* (001)-oriented A-phase vanadium dioxide surface (P4/ncc): ML-r2SCAN+U surface energy γ 0.7 J m-2
* As(01-12)/ML HfS2: ML-r2SCAN+rVV10 unrelaxed interfacial cleavage energy 0.3 J m-2
* Fe4Pd15Ag (P4/mmm), Ag–Pd exchange defect, charge: 0: ML-r²SCAN E_f (close antisite pair) 0.0 eV
* Al2SeS2 (Immm), S–Se exchange defect, charge: 0: ML-r²SCAN E_f (close antisite pair) -0.1 eV
* (10-10)-oriented Ti3Co3AsP2 surface (P-62m): ML-r2SCAN+rVV10 workfunction 4.0 eV
* Ba2Ir3Pd4S15 (P2/m): ML-r2SCAN+rVV10 shear modulus G 37 GPa
* Tb(SeO3)Cl (Pnma): ML-r²SCAN static dielectric constant ε0 8
* Ga2S3 (gallium(III) sulfide) (R3m): ML-r2SCANh enthalpy of formation -0.8 eV atom⁻¹